Task: estimate the ML-DFT-r2SCAN result for YTi4NbGa2Tc5 [No. 2].
Answer: reflectivity at the dip wavelength 53.2 %